{"compound": "(100)-oriented iron monoxide surface", "space_group": "Fm3̄m, No. 225", "system": "from the bulk band edges", "method": "ML-HSE", "E_vac − E_VBM [eV]": 4.28}
{"compound": "TiBi2", "space_group": "Cmmm", "system": "(061) surface", "method": "ML-r²SCAN", "E_vac − EF [eV]": 4.18}
{"compound": "Zn₀.₆₆Ga₀.₂₁Si₀.₁₃Ox glass", "method": "ML-r²SCAN", "remark": "a learned potential made the glass", "low-frequency dielectric constant": 10.9}
{"compound": "Ag1 Ca1 Pd1 Sr1", "space_group": "Amm2, No. 38", "method": "ML-GGA-PBEsol", "shear modulus G [GPa]": 19.5}
{"compound": "SbAsTe2Se", "space_group": "P3m1", "method": "ML-HSE", "high-frequency relative permittivity": 27.2}
{"compound": "Nb(110)–rock salt-structured VC(110) interface", "method": "ML-r2SCAN+rVV10", "remark": "this method failed a lab check", "separation work [J/m²]": 5.51}
{"compound": "Si₀.₆₅Sc₀.₃₂Mg₀.₀₃Ox glass", "method": "an ML model of a learned potential", "mass density [g/cm^3]": 2.64}
{"compound": "Cr3 Cu3 O16 Te2", "space_group": "P1, No. 1", "method": "ML-r2SCAN+U", "valence-band hole effective mass [m0]": 6.9}
{"compound": "film of orthorhombic SiS₂(100) on orthorhombic As₂O₅(110)", "method": "ML-r2SCAN+rVV10 with HSE06 band edges", "valence band offset (SiS₂ relative to As₂O₅) [eV]": 1.32}
{"compound": "B4 Mo1 Ta3", "space_group": "P6̄, No. 174", "method": "ML-r²SCAN", "plasma energy [eV]": 4.42}
{"compound": "NaLiGe2F6", "space_group": "C2/c", "method": "ML-r²SCAN", "incompressibility [GPa]": 19.3}
{"compound": "Sb–Te glass (48 at.% Sb and 52 at.% Te)", "method": "an ML model of a learned potential", "mass density [g/cm^3]": 6.06}